Surrogate-model predictions

| Crystal | Symmetry | Case | Method | Remark | Result |
|---|---|---|---|---|---|
| zinc-blende GaP | F-43m | Ag_Ga-N_P complex | ML-HSE06 | shallow levels aren't counted | charge transition level (-1/-2) below the conduction band minimum 1.41 eV |
| hafnon, HfSiO4 | - | complex of germanium at a silicon site and an extra, interstitial nickel atom | ML-HSE06 | shallow levels aren't counted | CBM-referenced depth of ε(0/-2) 1.55 eV |